Estimated by a model fitted to DFT

At the estimated DFT-HSE06 level, germanium replacing carbon complexed with an oxygen interstitial in 4H-CSi shows a complex binding energy for neutral pair from neutral constituents (energy released on pairing) of 0.02 eV.
At the ML-estimated DFT-HSE06 level, a lithium interstitial complexed with a nitrogen interstitial in monoclinic HfO₂ shows a complex binding energy for Liᵢ (q = +1) + Nᵢ (q = +1) ⇌ (Liᵢ–Nᵢ) (q = +2) (energy released on pairing) of 0.04 eV.